Estimates, from a fitted model

For each compound: ML-estimated fundamental gap [eV]; ML-estimated total thermal conductivity [W m⁻¹ K⁻¹]; ML-estimated shear modulus G [GPa]; ML-estimated formation enthalpy [eV per atom]
Zn0.94Ni0.06O = 3.30, 16.1, 44.4, -1.77
C4Cs19F19Hg7N4Se19 [Cmcm] = 2.31, 0.416, 7.3, -1.48
ZnS0.05Se0.95 = 2.66, 8.0, 28.9, -0.87
Ba0.8Mn0.2O = 2.58, 1.29, 34.7, -2.70
K0.4Na0.6ErMo2O8 = 3.73, 2.51, 28.1, -2.52
AsBe3LaO22P6 = 6.97, 3.32, 38.2, -2.66
Al0.9In0.1As = 2.22, 17.7, 40.1, -0.55
CuGa0.87In0.13Se2 = 1.57, 3.75, 28.3, -0.57
Cu(SbS2)2 = 1.01, 1.10, 14.6, -0.31
Er2NbTl2AsSe5 = 0.84, 0.71, 22.6, -1.21
Mn3Nb6O20Si = 2.67, 1.85, 64, -2.79
KNa7Se12SnZn6 = 2.40, 0.89, 14.1, -1.01
CsCl0.25F0.75 = 8.44, 0.63, 9.3, -2.71
Na0.92K0.08FeW2O8 [P2/c] = 2.21, 2.78, 44.4, -2.13
S2Se2SnSr2 = 2.19, 1.01, 18.7, -1.57
K2HBrO0.96S0.04 = 4.83, 1.18, 8.4, -1.66
Si0.05C6.95H8O2S = 3.64, 2.57, 5.3, -0.20
BaCa2O6W = 3.67, 1.95, 56, -3.02
GeS0.25O0.75 = 2.03, 2.46, 24.6, -1.09
MnSbSe0.1S1.9Cl = 1.85, 1.09, 19.2, -0.79
Cu3NaS5Zn2 = 1.38, 1.30, 24.0, -0.68
Hg1.764H2.529I0.94Ta0.06 = 2.83, 0.91, 5.5, 0.01
Tl3AgSn3Se1.6Te6.4 = 0.50, 0.315, 12.3, -0.31
AgCu1.7Ni0.3O2 = 1.54, 1.71, 23.0, -0.63
As4CdGe2Mg = 1.12, 4.03, 28.5, -0.23
La1.98Sn0.02O3 = 5.44, 3.07, 42.6, -3.72
Cs2SnCl4.72Br1.28 = 4.09, 0.65, 5.7, -1.74
I8Ta3 = 0.55, 1.11, 11.0, -0.53
Na3O7Si2Sm = 5.64, 1.66, 39.3, -2.98
Dy2GeSe5 = 1.34, 0.98, 29.0, -1.43
Hf1.55Ta0.45N3.03Se0.12 = 1.64, 4.57, 116, -1.59
Li2Mo3O16Te3 = 3.28, 1.63, 28.8, -1.72